Surrogate-model predictions

We ran ML-estimated r2SCAN+rVV10 on the Er(0001)/AlPO4(0001) interface (remark: this method failed a lab check: work of separation) and found that its work per unit area to separate the interface into two free surfaces is 2.6 J m⁻².
We ran ML-estimated r2SCAN+rVV10 on the Ni3P(110)/LaAsTe(101) interface (remark: this method failed a lab check: work of separation) and found that its work per unit area to separate the interface into two free surfaces is 1.3 J m⁻².
We ran ML-estimated r2SCAN+rVV10 on the Co2Al9(001)/CaPtO3(011) interface (remark: this method failed a lab check: work of separation) and found that its work per unit area to separate the interface into two free surfaces is 3.4 J m⁻².
When Pnma Cr3C2(001) on I-42m Cu2HgSiTe4(001) is calculated with ML-estimated r2SCAN+rVV10 (remark: this method failed a lab check: work of separation), the work per unit area to separate the interface into two free surfaces is 2.3 J m⁻².
When the SmSF(001)/Ge(110) interface is calculated with ML-estimated r2SCAN+rVV10, the work per unit area to separate the interface into two free surfaces is 0.8 J m⁻².
When P-62m TaN(10-10) on Fm-3m VN(100) is calculated with ML-estimated r2SCAN+rVV10, the work per unit area to separate the interface into two free surfaces is 3.6 J m⁻².
When R-3m RbLuS2(0001) on Fddd RuAl2(001) is calculated with ML-estimated r2SCAN+rVV10, the work per unit area to separate the interface into two free surfaces is 0.3 J m⁻².
We ran ML-estimated r2SCAN+rVV10 on the PtIn2(111)/V3B2(110) interface and found that its work per unit area to separate the interface into two free surfaces is 3 J m⁻².
When the YTaO4(001)/LiB3O5(210) interface is calculated with ML-estimated r2SCAN+rVV10, the work per unit area to separate the interface into two free surfaces is 1.3 J m⁻².
When the Lu2WO6(100)/rhombohedral Ga2O3(01-12) interface is calculated with ML-estimated r2SCAN+rVV10, the work per unit area to separate the interface into two free surfaces is 1.5 J m⁻².
When the Fe(110)/InGaO3(10-10) interface is calculated with ML-estimated r2SCAN+rVV10 (remark: this method failed a lab check: work of separation), the work per unit area to separate the interface into two free surfaces is 2.1 J m⁻².
We ran ML-estimated r2SCAN+rVV10 on the Sc2C(0001)/SrAgP(0001) interface (remark: this method failed a lab check: work of separation) and found that its work per unit area to separate the interface into two free surfaces is 2.2 J m⁻².